Estimated by a model fitted to DFT

Pm-3m ScPt3(100) on P4/mbm Hf3Si2(100) | surrogate r2SCAN+rVV10 | work of separation W_sep: 4.89 J m⁻²
Ag(100)/Ta2Ni(101) stack | surrogate r2SCAN+rVV10 | work of separation W_sep: 3.1 J m⁻²
P63/mmc CuS(0001) on P63/mmc Li3P(0001) | surrogate r2SCAN+rVV10 (remark: this method failed a lab check: work of separation) | work of separation W_sep: 1.29 J m⁻²
Mo3Ge(110)/TaAs2(20-1) stack | surrogate r2SCAN+rVV10 | work of separation W_sep: 3.41 J m⁻²